Estimates for ideal, clean interfaces

## La(111)–antifluorite-structured Li<sub>2</sub>O(111) interface
estimated r²SCAN+rVV10 results
remark: this method failed a lab check: a work of adhesion's change between two substrates
interface separation energy: 0.6 J/m²

## PbS(100) (Fm-3m) grown on AgIn<sub>5</sub>Se<sub>8</sub>(001) (P-42m)
estimated r²SCAN+rVV10 results
work of separation per unit area: 0.4 J/m²

## CuMnAs(001) (P4/nmm) grown on CrSb(10-10) (P6<sub>3</sub>/mmc)
estimated r²SCAN+rVV10 results
work of separation per unit area: 2.1 J/m²

## LaZn<sub>5</sub>(10-10) (P6/mmm) grown on ZnO(11-20) (P6<sub>3</sub>mc)
estimated r²SCAN+rVV10 results
remark: this method failed a lab check: work of separation
work of separation per unit area: 1.9 J/m²

## Ag(001) on ZrO2(210) (polar orthorhombic hafnia structure)
estimated r²SCAN+rVV10 results
remark: this method failed a lab check: a work of adhesion's change between two substrates
interface separation energy: 0.9 J/m²

## Au(001)–GeO<sub>2</sub>(101) (rutile type) interface
estimated r²SCAN+rVV10 results
remark: this method failed a lab check: a work of adhesion's change between two substrates
interface separation energy: 0.9 J/m²

## Pt<sub>3</sub>Si(110) (C2/m) grown on MgAg(111) (Pm-3m)
estimated r²SCAN+rVV10 results
work of separation per unit area: 3 J/m²

## trigonal Ge2As2Te5(0001) grown on cubic Cs2PtCl6(111)
estimated r²SCAN+rVV10 results
work of separation per unit area: 0.2 J/m²

## P63/m Nb3Se4(10-10) on P2/c ZnWO4(010)
estimated r²SCAN+rVV10 results
remark: this method failed a lab check: work of separation
work of separation per unit area: 1 J/m²

## PtSn<sub>2</sub>(111) (Fm-3m) grown on SrSn(111) (Cmcm)
estimated r²SCAN+rVV10 results
work of separation per unit area: 1.2 J/m²

## ZnIn<sub>2</sub>Se<sub>4</sub>(001) (I-4) grown on PtP<sub>2</sub>(100) (Pa-3)
estimated r²SCAN+rVV10 results
work of separation per unit area: 1 J/m²

## Sc<sub>3</sub>InN(100) (Pm-3m) grown on MgPd(110) (Pm-3m)
estimated r²SCAN+rVV10 results
work of separation per unit area: 2.5 J/m²